Output of a DFT surrogate for possibly hypothetical materials (not simulated directly):

amorphous Te71Ba24Ti5 oxide
functional: ML-r2SCAN+rVV10
remark: a learned potential made the glass
Young's modulus: 36.8 GPa

a-NbSiN (atomic ratio Nb:Si:N = 5:89:6, ρ = 2.483 g/cm³)
functional: ML-r2SCAN+rVV10
remark: a learned potential made the glass
Young's modulus: 127 GPa